Estimated by a model fitted to DFT

{"formula": "baddeleyite (ZrO2)", "case": "N_O substitutional defect in the first coordination shell of a single Zr vacancy", "xc": "surrogate HSE06", "remark": "shallow levels aren't counted", "transition level above valence band (-3/-5) [eV]": 3.14}
{"formula": "SiC", "sg": "F-43m", "case": "C-site Sr with an adjacent C vacancy carrying total charge +2, 3C", "xc": "ML-HSE06", "energy barrier for diffusion (excluding formation) [eV]": 5.4}